Approximate values from a learned model (not calculations)

With ML-HSE06 + spin-orbit coupling, we obtain for the AlxGa1−xN (x = 0.875)/In0.125Al0.4375Ga0.4375N heterojunction on a (0001) AlN substrate (remark: this method failed a lab check) a conduction band offset E_c(In0.125Al0.4375Ga0.4375N) − E_c(Al0.875Ga0.125N) of -1.15 eV.

Calculations on rhombohedral Ba3Nb2O8 (01-15) on top of orthorhombic AlInN2 (010) [wurtzite (10-10)] with ML-r²SCAN+rVV10 with HSE06 band edges yield a valence band offset E_v(Ba3Nb2O8) − E_v(AlInN2) of -2.08 eV.